Machine-learning estimates, not calculations

{"formula": "Ga(010) on PbO(001) (litharge structure)", "xc": "ML-predicted r2SCAN+rVV10", "remark": "this method failed a lab check: a work of adhesion's change between two substrates", "W_sep [J m⁻²]": 0.43}
{"formula": "tetragonal YSi2(001)/α-Ta(110)", "xc": "ML-predicted r2SCAN+rVV10", "W_sep [J m⁻²]": 4.41}
{"formula": "orthorhombic Ti6Ge5(110)/hexagonal Tc(10-11)", "xc": "ML-predicted r2SCAN+rVV10", "W_sep [J m⁻²]": 4.76}
{"formula": "cubic YbHg(100)/tetragonal Ca3BN3(110)", "xc": "ML-predicted r2SCAN+rVV10", "remark": "this method failed a lab check: work of separation", "W_sep [J m⁻²]": 1.21}
{"formula": "hexagonal Ti3Se4(10-10)/orthorhombic TiSi(110)", "xc": "ML-predicted r2SCAN+rVV10", "W_sep [J m⁻²]": 1.71}
{"formula": "Pnma SrNbO3(101) on Pm-3m ThTe(110)", "xc": "ML-predicted r2SCAN+rVV10", "W_sep [J m⁻²]": 1.99}
{"formula": "tetragonal Pd4S(110)/cubic VN(100)", "xc": "ML-predicted r2SCAN+rVV10", "W_sep [J m⁻²]": 2.31}
{"formula": "rhombohedral NiS(11-20)/CsCl-type LiTl(110)", "xc": "ML-predicted r2SCAN+rVV10", "W_sep [J m⁻²]": 1.54}
{"formula": "NiAs-type RhTe(10-10)/hexagonal Pt2Si3(10-10)", "xc": "ML-predicted r2SCAN+rVV10", "W_sep [J m⁻²]": 1.34}
{"formula": "anti-ThCr2Si2-type La2BiO2(101)/cubic TiW(111) [bcc (111)]", "xc": "ML-predicted r2SCAN+rVV10", "W_sep [J m⁻²]": 2.59}
{"formula": "cubic Mo3Ga(110)/orthorhombic GeAsSe(001)", "xc": "ML-predicted r2SCAN+rVV10", "remark": "this method failed a lab check: work of separation", "W_sep [J m⁻²]": 2.59}
{"formula": "Im-3m Li(111) on P63/mmc BaAgSb(0001)", "xc": "ML-predicted r2SCAN+rVV10", "remark": "this method failed a lab check: work of separation", "W_sep [J m⁻²]": 0.91}
{"formula": "Nb2C(0001)/Nb(110) interface", "xc": "ML-predicted r2SCAN+rVV10", "remark": "this method has passed no lab check, and failed one on pairs that react", "W_sep [J m⁻²]": 5.07}
{"formula": "tetragonal CoSn2(100)/hexagonal WS2(0001)", "xc": "ML-predicted r2SCAN+rVV10", "remark": "this method failed a lab check: work of separation", "W_sep [J m⁻²]": 0.42}
{"formula": "face-centered cubic Ag(110)/trigonal GaAsO4(01-12)", "xc": "ML-predicted r2SCAN+rVV10", "remark": "this method failed a lab check: work of separation", "W_sep [J m⁻²]": 0.96}
{"formula": "B2 ErMg(110)/orthorhombic Zr2Se(100)", "xc": "ML-predicted r2SCAN+rVV10", "W_sep [J m⁻²]": 1.85}
{"formula": "tetragonal NbTe4(100)/orthorhombic NiSi(001)", "xc": "ML-predicted r2SCAN+rVV10", "W_sep [J m⁻²]": 0.95}
{"formula": "fcc Pt(100)/perovskite Ti3AlN(100)", "xc": "ML-predicted r2SCAN+rVV10", "W_sep [J m⁻²]": 5.49}
{"formula": "tetragonal LaOBr(001)/cubic CsPbBr3(100)", "xc": "ML-predicted r2SCAN+rVV10", "W_sep [J m⁻²]": 0.31}
{"formula": "Sb(0001) on TiO2(101) (rutile structure)", "xc": "ML-predicted r2SCAN+rVV10", "remark": "this method failed a lab check: a work of adhesion's change between two substrates", "W_sep [J m⁻²]": 0.3}
{"formula": "tetragonal MoO2(100)/tetragonal CuMnAs(100)", "xc": "ML-predicted r2SCAN+rVV10", "W_sep [J m⁻²]": 1.3}
{"formula": "I4/mcm Hf2Ge(112) on P21/m HfSe3(001)", "xc": "ML-predicted r2SCAN+rVV10", "remark": "this method failed a lab check: work of separation", "W_sep [J m⁻²]": 1.84}
{"formula": "cubic BaF2(110)/monoclinic ScTaO4(110)", "xc": "ML-predicted r2SCAN+rVV10", "W_sep [J m⁻²]": 0.76}
{"formula": "orthorhombic Sr3As4(110)/pyrite-type PtAs2(100)", "xc": "ML-predicted r2SCAN+rVV10", "W_sep [J m⁻²]": 1.27}